| Formula | Space group | Method | Direct absorption edge (α = 10 μm⁻¹) [eV] |
|---|---|---|---|
| Fr3Rb3IBrCl4 | P-1 | ML-r²SCAN shifted to the HSE06 gap with spin–orbit coupling | 5.86 |
| BaCa6O17V4 | #166 | ML-r²SCAN shifted to the HSE06 gap | 5.24 |